Rough figures, taken from calculations and perturbed at random

Formula; Space group; Case; Functional; Remark; Result
cubic Sc2O3; Ia-3; N on O's site next to Zr on Sc's site; approximate HSE06; "N_O–Zr_Sc(+5) has rearranged away from the named sites; N_O–Zr_Sc(+5) may not be converged"; energy gain upon N_O(+4) + Zr_Sc(+1) → N_O–Zr_Sc(+5) -1.35 eV
4H-SiC; -; Mg on Si's site next to interstitial O; approximate HSE06; -; binding energy for E_F pinned at the valence band's top 1.13 eV
wurtzite AlN; -; Be_Al-Ca_Al complex; approximate HSE06; -; binding energy (positive if they attract) (Be_Al(-1) + Ca_Al(0) → Be_Al–Ca_Al(-1)) 0.62 eV
InGaZnO4; P2/m; Sn on Ga's site next to a vacancy of In, an ordered alloy; approximate HSE06; "Sn_Ga–v_In(-1) can rearrange into a lower defect; Sn_Ga–v_In can rearrange into a lower defect"; binding energy (positive if they attract) (Sn_Ga(+1) + v_In(-2) → Sn_Ga–v_In(-1)) 0.75 eV